Machine-learning estimates, not calculations

Formula & Symmetry & Case & Functional & Remark & Result \\
\hline
zincblende GaP & - & N interstitial neighboring a Cd dopant on a Ga site & estimated HSE06 & - & pair binding energy (neutral pair from neutral constituents, positive = bound) 1.11 eV \\
rocksalt TiN & - & N-vacancy-assisted migration of N-site Ga & ML-predicted r2SCAN & - & migration barrier 3.57 eV \\
rocksalt MgO & - & Mg-vacancy-assisted migration of Mg-site Re, triply positive & ML-predicted HSE06 & - & migration barrier 3.63 eV \\
SiC & F-43m & O migration by the interstitial mechanism, 3C, charge -2 & ML-HSE06 & - & migration barrier 3.03 eV \\
zincblende ZnTe & - & Te-vacancy-assisted migration of Te-site C, doubly negative & surrogate r2SCAN & - & migration barrier 2.13 eV \\
α-quartz SiO$_2$ & P3$_2$21, no. 154 & Se dopant on an O site neighboring a Fe dopant on a Si site & estimated HSE06 & shallow levels aren't counted & double donor level (+2/+1) above E$_v$ 0.85 eV \\
C & Fd$\bar{3}$m, no. 227 & Li interstitial neighboring a substitutional Be atom & ML-HSE06 & - & pair binding energy (E$_F$ at the CBM, positive = bound) 2.91 eV \\
beta-Ga$_2$O$_3$ & C2/m, no. 12 & Na interstitial neighboring a Mg dopant on a Ga site & ML-estimated HSE06 & shallow levels aren't counted & donor level (+1/0) above E$_v$ 0.44 eV \\
zincblende BN & - & Sb dopant on a B site neighboring a Be dopant on a B site & ML-estimated HSE06 & shallow levels aren't counted & acceptor ionization energy (0/−1) 4.47 eV \\
monoclinic HfO$_2$ & - & W dopant on a Hf site neighboring a Ti dopant on a Hf site & surrogate HSE06 & - & pair binding energy ((Ti$_{Hf}$-W$_{Hf}$)$^{+2}$ from Ti$_{Hf}^{0}$ + W$_{Hf}^{+2}$, positive = bound) 0.22 eV \\
cubic In$_2$O$_3$ & - & Nb dopant on an In site neighboring a C dopant on an In site & surrogate HSE06 & - & pair binding energy ((C$_{In}$-Nb$_{In}$)$^{+1}$ from C$_{In}^{+1}$ + Nb$_{In}^{+2}$ + 2 e⁻, positive = bound) 0.5 eV \\
ordered Hf$_{0.5}$Zr$_{0.5}$O$_2$ & Pc, no. 7 & Li interstitial neighboring a Sc dopant on a Zr site, an ordered alloy & ML-HSE06 & shallow levels aren't counted & donor level (+1/0) above E$_v$ 0.54 eV \\